Output of a DFT surrogate for possibly hypothetical materials (not calculations).

ML-rev-vdW-DF2 gives ScSnF5 [C2/c] an estimated band gap of 3.66 eV.
ML-r2SCAN gives LaMg11Fe [C2/m, #12] an estimated band gap of 0.00 eV.
ML-r2SCAN predicts that Sr14Ge28BPt37 [C2/m] has an estimated band gap of 0.00 eV.
ML-r2SCAN gives Os2Be2SiP [C2, #5] an estimated band gap of 0.00 eV.